GaO₅SrTa (C2/c) by ML-r2SCAN → electron DOS effective mass 0.98 m_0
Ca6As2PI3 (C2/m) by ML-r2SCAN+rVV10 → electron DOS effective mass 1.09 m_0
BaCoO₆Se (C2) by ML-r2SCAN+U → electron DOS effective mass 10.2 m_0
AuF₆KNa₂ (R-3m) by ML-r2SCAN+U → electron DOS effective mass 10.5 m_0